These calculated values have been blurred a little, so none is exact

Calculations on the Al-Al pair (Al_Hf–Al_Hf) in monoclinic hafnium oxide with approximate DFT-HSE06 yield a (0/-2) thermodynamic transition level above the valence band edge of 2.27 eV.
With approximate DFT-HSE06, we obtain for the Al-As pair (Al_Ga–As_N) in wurtzite gallium nitride a (+2/+1) thermodynamic transition level above the valence band edge of 0.33 eV.